Surrogate-model predictions

m-HfO2, hafnium-site lutetium neighboring the iron interstitial / ML-estimated HSE06 / binding energy Eb for Lu_Hf^{1-} + Fe_i^{0} -> (Lu_Hf-Fe_i)^{1-} (energy released on pairing): 0.16 eV